Surrogate-model predictions

| Crystal | Method | Remark | Result |
|---|---|---|---|
| Sc₃InN(100) (Pm3̄m) grown on Ag₃Sn(001) (Pmmn) | ML-predicted r²SCAN+rVV10 | - | separation work 2.08 J m-2 |
| fluorite-type NiSi₂(111)/Hf(0001) interface | ML-predicted r²SCAN+rVV10 | this method has passed no lab check, and failed one on pairs that react | ideal work of separation (W_sep) 3.67 J m-2 |
| Pm-3n Mo3Ga(110) on I-42d CuInS2(101) | ML-predicted r²SCAN+rVV10 | this method failed a lab check: work of separation | separation work 3 J m-2 |
| P213 PdGa(110) on P-31m Ta2N(10-10) | ML-predicted r²SCAN+rVV10 | - | separation work 3.08 J m-2 |
| Ta₂Si(101) (I4/mcm) grown on SiO₂(001) (P4₁2₁2) | ML-predicted r²SCAN+rVV10 | this method failed a lab check: work of separation | separation work 2.46 J m-2 |
| TiTc(100) (Pm3̄m) grown on ZnSe(100) (F4̄3m) | ML-predicted r²SCAN+rVV10 | this method failed a lab check: work of separation | separation work 2.08 J m-2 |
| calcium hexaboride-type LaB₆(111)/Zr(0001) interface | ML-predicted r²SCAN+rVV10 | this method has passed no lab check, and failed one on pairs that react | ideal work of separation (W_sep) 3.04 J m-2 |
| Tl(101̄0) (P6₃/mmc) grown on Ti₂AlC(0001) (P6₃/mmc) | ML-predicted r²SCAN+rVV10 | - | separation work 2.43 J m-2 |
| Co₂FeGa(100) (Fm3̄m) grown on Rh₂P(111) (Fm3̄m) | ML-predicted r²SCAN+rVV10 | - | separation work 3.49 J m-2 |
| PdCu₃(100) (Pm3̄m) grown on Ta₂Te₃(201̄) (C2/m) | ML-predicted r²SCAN+rVV10 | - | separation work 1.36 J m-2 |
| Pb(100) (Fm3̄m) grown on LaPd₃(111) (Pm3̄m) | ML-predicted r²SCAN+rVV10 | - | separation work 1.9 J m-2 |
| Pm-3m CsCl(110) on Pnnm InS(100) | ML-predicted r²SCAN+rVV10 | - | separation work 0.24 J m-2 |
| Pnma Cr3C2(001) on P-3m1 CaMg2Sb2(0001) | ML-predicted r²SCAN+rVV10 | this method failed a lab check: work of separation | separation work 1.81 J m-2 |
| Ta₅N₆(0001) (P6₃/mcm) grown on Zn(0001) (P6₃/mmc) | ML-predicted r²SCAN+rVV10 | - | separation work 2.23 J m-2 |
| Pd(110) (Fm3̄m) grown on MgTa₂O₆(101) (P4₂/mnm) | ML-predicted r²SCAN+rVV10 | this method failed a lab check: work of separation | separation work 1.02 J m-2 |
| Ti₃O(101̄0) (P3̄1c) grown on ThCu₂P₂(0001) (P3̄m1) | ML-predicted r²SCAN+rVV10 | this method failed a lab check: work of separation | separation work 2.7 J m-2 |